Machine-learning estimates for materials that may not exist (not first-principles results).

With ML-r2SCAN+rVV10, we obtain for rhombohedral HgAlSbTe in R3m, #160 (temperature: 300 K) a frequency ω at which the normalized cumulative κ<sub>L</sub> reaches 90% of 100 cm⁻¹. Calculations on monoclinic SrTe<sub>2</sub>O<sub>6</sub> in C2/m, #12 (temperature: 300 K) with ML-r2SCAN+U yield a frequency ω at which the normalized cumulative κ<sub>L</sub> reaches 90% of 221 cm⁻¹.